Surrogate-model predictions:

* amorphous ZrScO$_{x}$N$_{y}$ (Zr:Sc = 79:21, O:N = 61:39): ML-r2SCAN+rVV10 (remark: a learned potential made the glass) average coordination number of the cations 5.9
* ZnAlPSe in Pmn2$_{1}$, no. 31: ML-r2SCAN+rVV10 vibrational Helmholtz free energy at 298 K 0 meV per atom
* MnAu$_{7}$ in Fm-3m, no. 225: ML-r2SCAN site magnetic moment (max.) 4 μ_B
* CsNaZnV$_{2}$O$_{7}$ in Cm, no. 8: ML-r2SCAN shifted to the HSE06 gap refractive index extrapolated to infinite wavelength 1.8
* AgHgAlSe$_{3}$ in P2$_{1}$3, no. 198: ML-r2SCAN+rVV10 crystal binding energy relative to isolated atoms 3.1 eV per atom
* La3Sb2P in Immm: ML-r2SCAN+rVV10 C44 34 GPa
* CF$_{4}$AsO$_{2}$ in P2$_{1}$/c, no. 14: ML-r2SCAN+rVV10 E(VB) − E(VB−1) 0.00 eV
* Ba$_{2}$BTaO$_{6}$ (110) in Fm-3m, no. 225: ML-r2SCAN energy of occupied surface states above the valence band maximum 0.41 eV
* Ag2CdSnTe3S in Cm: ML-r2SCAN+rVV10 shifted to the HSE06 gap Δn(589 nm) 0.3
* Sc3Zn3Ge in Imm2: ML-r2SCAN C44 54 GPa
* NiPIO$_{5}$ in Pmn2$_{1}$, no. 31: ML-r2SCAN+U+rVV10 VB1–VB2 splitting in the spin channel of the VBM 0.01 eV
* monoclinic Fr2UCl6 in C2/m: ML-r2SCAN+U VB1–VB2 splitting in the spin channel of the VBM 0.05 eV
* Lu$_{3}$IrO in Cmcm, no. 63: ML-r2SCAN crystal binding energy relative to isolated atoms 6.3 eV per atom
* RbNaIn$_{2}$F$_{8}$ in I-4, no. 82: ML-r2SCAN+rVV10 shifted to the HSE06 gap Δn(589 nm) 0.011
* Zr$_{2}$Pd$_{2}$GaBi in I-42d, no. 122: ML-r2SCAN compressional wave velocity 4.7 km s⁻¹
* K2MgAs2H4O9 in Pmmn: ML-r2SCAN linear pressure coefficient of E$_{g}$ 62 meV/GPa
* Y6CrO12 in R-3: ML-HSE06 estimated direct gap E$_{g}$^dir 1.8 eV
* Y$_{2}$Pd$_{6}$Sb$_{3}$ in P-62m, no. 189: ML-r2SCAN ρλ 27 ×10⁻¹⁶ Ω m²
* BaThBr$_{3}$Cl$_{3}$ in Pmma, no. 51, calculated at 300 K: ML-r2SCAN+rVV10 median group velocity of heat-carrying phonons 1.6 km s⁻¹
* Pd2Bi3 in R-3c: ML-r2SCAN atomisation energy per atom including spin-orbit effects 2.9 eV per atom
* BaGaO$_{4}$ in P-1, no. 2, calculated at 300 K: ML-r2SCAN+rVV10 tunnelling contribution as a percentage of thermal conductivity 12
* Zr6Nb3Co8Mo3 in P4/mmm: ML-r2SCAN crystal binding energy relative to isolated atoms 5.6 eV per atom
* Y$_{14}$U$_{3}$Ga$_{8}$O$_{40}$ in C2/c, no. 15: ML-r2SCAN shifted to the HSE06 gap refractive index extrapolated to infinite wavelength 2.0
* In(OH)Se in P2$_{1}$/m, no. 11: ML-r2SCAN shifted to the HSE06 gap refractive index extrapolated to infinite wavelength 2.3